{"formula": "CaI2", "sg": "P42/mnm", "xc": "ML-r2SCAN+U", "remark": "without LO-TO splitting", "highest Γ-point phonon frequency [cm⁻¹]": 194}
{"formula": "Sr2CaPt", "sg": "Cmcm, No. 63", "xc": "ML-r²SCAN", "remark": "without LO-TO splitting", "highest Γ-point phonon frequency [cm⁻¹]": 174}
{"formula": "CsCa2Cl5", "sg": "P-1, No. 2", "xc": "ML-r2SCAN+rVV10", "remark": "without LO-TO splitting", "highest Γ-point phonon frequency [cm⁻¹]": 294}
{"formula": "Ba11Zr3Ta10Pd3O48", "sg": "C2", "xc": "ML-r²SCAN", "remark": "without LO-TO splitting", "highest Γ-point phonon frequency [cm⁻¹]": 883}
{"formula": "V5Bi5I3O27", "sg": "C2", "xc": "ML-PBEsol+U", "remark": "without LO-TO splitting", "highest Γ-point phonon frequency [cm⁻¹]": 917}
{"formula": "C4H6CuO5", "sg": "Pmn21, No. 31", "xc": "ML-r2SCAN+rVV10", "remark": "without LO-TO splitting", "highest Γ-point phonon frequency [cm⁻¹]": 3399}
{"formula": "NdTa", "sg": "Pm-3m, No. 221", "xc": "ML-r²SCAN", "remark": "without LO-TO splitting", "highest Γ-point phonon frequency [cm⁻¹]": 135}
{"formula": "Sr2ScIrO6", "sg": "P1, No. 1", "xc": "ML-r²SCAN", "remark": "without LO-TO splitting", "highest Γ-point phonon frequency [cm⁻¹]": 790}
{"formula": "Ba3Ge6S2O6", "sg": "Iba2, No. 45", "xc": "ML-r2SCAN+rVV10", "remark": "without LO-TO splitting", "highest Γ-point phonon frequency [cm⁻¹]": 700}
{"formula": "Sr5SnSe6", "sg": "C2/m", "xc": "ML-r2SCAN+rVV10", "remark": "without LO-TO splitting", "highest Γ-point phonon frequency [cm⁻¹]": 167}
{"formula": "Be3Si3Sb4P2", "sg": "C2, No. 5", "xc": "ML-r2SCANh", "remark": "without LO-TO splitting", "highest Γ-point phonon frequency [cm⁻¹]": 572}
{"formula": "Sr2Fe3O3Se2", "sg": "Pbam", "xc": "ML-r²SCAN", "remark": "without LO-TO splitting", "highest Γ-point phonon frequency [cm⁻¹]": 521}
{"formula": "Ti3Al4Si6Ni3", "sg": "P21/c, No. 14", "xc": "ML-r²SCAN", "remark": "without LO-TO splitting", "highest Γ-point phonon frequency [cm⁻¹]": 465}
{"formula": "KRb2Ho(PO4)2", "sg": "P-3m1", "xc": "ML-r²SCAN", "remark": "without LO-TO splitting", "highest Γ-point phonon frequency [cm⁻¹]": 1154}
{"formula": "Al4Hf3O12", "sg": "P-1", "xc": "ML-r²SCAN", "remark": "without LO-TO splitting", "highest Γ-point phonon frequency [cm⁻¹]": 852}
{"formula": "MgCd3Te4", "sg": "Amm2", "xc": "ML-r2SCANh", "remark": "without LO-TO splitting", "highest Γ-point phonon frequency [cm⁻¹]": 252}
{"formula": "Al2ZnIrO6", "sg": "C2/m, No. 12", "xc": "ML-r²SCAN", "remark": "without LO-TO splitting", "highest Γ-point phonon frequency [cm⁻¹]": 784}
{"formula": "MgCdSi2P4", "sg": "I-4", "xc": "ML-r2SCANh", "remark": "without LO-TO splitting", "highest Γ-point phonon frequency [cm⁻¹]": 488}
{"formula": "Mg2CdZnSi3As6O", "sg": "P1, No. 1", "xc": "ML-r2SCANh", "remark": "without LO-TO splitting", "highest Γ-point phonon frequency [cm⁻¹]": 604}
{"formula": "Bi2ZnZrO6", "sg": "Pba2, No. 32", "xc": "ML-r2SCAN+U", "remark": "without LO-TO splitting", "highest Γ-point phonon frequency [cm⁻¹]": 691}
{"formula": "BaRaCaMoO6", "sg": "P3m1, No. 156", "xc": "ML-r²SCAN", "remark": "without LO-TO splitting", "highest Γ-point phonon frequency [cm⁻¹]": 812}
{"formula": "barium dibromide", "sg": "Pnnm, No. 58", "xc": "ML-r2SCAN+rVV10", "remark": "without LO-TO splitting", "highest Γ-point phonon frequency [cm⁻¹]": 138}
{"formula": "Nb5W4Mo", "sg": "P4/mmm, No. 123", "xc": "ML-r²SCAN", "remark": "without LO-TO splitting", "highest Γ-point phonon frequency [cm⁻¹]": 259}
{"formula": "CaCuP", "sg": "C2/m, No. 12", "xc": "ML-r²SCAN", "remark": "without LO-TO splitting", "highest Γ-point phonon frequency [cm⁻¹]": 307}